CuMo4O12 [P321]; ML-r²SCAN+U; predicted band gap 0.0 eV